A fitted model's guesses for known or invented materials (not first-principles results):

[ML-r2SCAN] Hf3Sc5Si4Ag3B12 (space group No. 5): T_lum (film thickness 10 nm) = 27.2 %
[ML-r2SCAN+rVV10] Sn5AsSe5 (space group No. 12): T_lum (film thickness 10 nm) = 13.5 %
[ML-r2SCAN] MgCu5Sn2 (space group P4/mmm): T_lum (film thickness 10 nm) = 16.1 %
[ML-r2SCAN] ordered Ta2.5Nb0.5Fe2 (space group No. 123): T_lum (film thickness 10 nm) = 18.6 %
[ML-r2SCAN] Hf7Al8Cu7NiPd7 (space group No. 216): T_lum (film thickness 10 nm) = 26.2 %
[ML-r2SCAN] V2Co3Si5 (space group No. 72): T_lum (film thickness 10 nm) = 26.4 %
[ML-r2SCAN] CaZr2Ir (space group No. 166): T_lum (film thickness 10 nm) = 31.0 %
[ML-r2SCAN] Sr3MgIr3 (space group Cmcm): T_lum (film thickness 10 nm) = 30.5 %
[ML-r2SCAN] LiCrMnSi (space group No. 216): T_lum (film thickness 10 nm) = 20.3 %
[ML-r2SCAN] La2Pd2Ga (space group No. 71): T_lum (film thickness 10 nm) = 31.3 %
[ML-r2SCAN] Nb3Ru5 (space group No. 65): T_lum (film thickness 10 nm) = 9.9 %
[ML-r2SCAN+rVV10] Ag3Cl3F (space group No. 63): T_lum (film thickness 10 nm) = 92 %
[ML-r2SCAN+rVV10] AuIn4Ge3 (space group No. 160): T_lum (film thickness 10 nm) = 16.2 %
[ML-r2SCAN] RhPdAs2 (space group No. 26): T_lum (film thickness 10 nm) = 23.4 %
[ML-r2SCAN] Ni9MnCu2 (space group P4/mmm): T_lum (film thickness 10 nm) = 21.3 %
[ML-r2SCAN] Al2PtB6 (space group No. 55): T_lum (film thickness 10 nm) = 34.3 %
[ML-r2SCAN] Y6Mg3Ge2Au9 (space group No. 43): T_lum (film thickness 10 nm) = 27.4 %
[ML-r2SCAN] Ca14MgAl (space group No. 38): T_lum (film thickness 10 nm) = 61.6 %
[ML-r2SCAN] Y2Ni9Ge3PdCSe (space group Pmm2): T_lum (film thickness 10 nm) = 28.4 %
[ML-r2SCAN] Zr14AgBi7Sb8 (space group No. 164): T_lum (film thickness 10 nm) = 27.4 %
[ML-r2SCAN] Mg4IrIn3 (space group No. 123): T_lum (film thickness 10 nm) = 21.5 %
[ML-r2SCAN] Mg2Ir5GaV2 (space group P4/mbm): T_lum (film thickness 10 nm) = 16.0 %
[ML-r2SCAN+rVV10] Y3Sb2Te (space group No. 194): T_lum (film thickness 10 nm) = 44.0 %
[ML-r2SCAN] Cu6IrPt2 (space group No. 164): T_lum (film thickness 10 nm) = 23.1 %
[ML-r2SCAN] YHf2B6 (space group No. 191): T_lum (film thickness 10 nm) = 28.7 %
[ML-r2SCAN] ZrAlP4 (space group No. 191): T_lum (film thickness 10 nm) = 29.9 %
[ML-r2SCAN] Mo12PdAu3 (space group Pmmm): T_lum (film thickness 10 nm) = 11.9 %
[ML-r2SCAN+rVV10] La8Bi3Te4S (space group R-3m): T_lum (film thickness 10 nm) = 51.8 %
[ML-r2SCAN] Sc2MgCo (space group No. 123): T_lum (film thickness 10 nm) = 28.4 %
[ML-r2SCAN] YPt2CuGa (space group No. 119): T_lum (film thickness 10 nm) = 34.2 %
[ML-r2SCAN] VGa2Au2C (space group No. 99): T_lum (film thickness 10 nm) = 20.4 %
[ML-r2SCAN] MoRu (space group P4/mmm): T_lum (film thickness 10 nm) = 9.4 %